1. Ca2Mn2C2N [C2/m]: ML-r²SCAN shear modulus 57 GPa
2. La2Ba4ZrO4Se5 [P-4m2, tetragonal]: ML-r²SCAN shear modulus 27.4 GPa
3. Ta6WMn5 [Cmmm]: ML-r²SCAN shear modulus 119 GPa
4. LaCoSi3 [I4mm]: ML-GGA-PBEsol shear modulus 76 GPa
5. La2RhP [Amm2, orthorhombic]: ML-r²SCAN shear modulus 27.3 GPa
6. Pb2B2O5 [Cc, monoclinic]: ML-r²SCAN shear modulus 22.2 GPa
7. Ca3NbMo2C2N4 [Pm, monoclinic]: ML-r²SCAN shear modulus 109 GPa
8. MgSc2TiN4 [P4/mmm, tetragonal]: ML-r²SCAN shear modulus 178 GPa